These calculated values have been blurred a little, so none is exact

approximate HSE06 gives an interstitial O atom complexed with a P-on-C substitution in 4H-carborundum (remark: P_C–O_i(+1) is lower with its parts further apart; at or just beyond a band edge in HSE06) a (+3/+1) charge transition level below the CBM of 3.74 eV. approximate HSE06 gives a Ti-on-Zr substitution complexed with a Si-on-Zr substitution in monoclinic zirconium(IV) oxide in P2₁/c a (0/-1) charge transition level above the VBM of 4.29 eV. approximate HSE06 gives C on O's site next to Ti on Al's site in alpha-Al2O3 in R-3c (remark: C_O–Ti_Al(+7) may not be converged; C_O–Ti_Al(+5) may not be converged; the host may rearrange around C_O–Ti_Al(+7)) a (+7/+5) charge transition level above the VBM of 0.48 eV. approximate HSE06 predicts that interstitial Mo diffusion in wurtzite gallium mononitride (2+ charge state, unpaired electrons: 2) has a migration barrier within the (0 0 1) plane of 1.37 eV.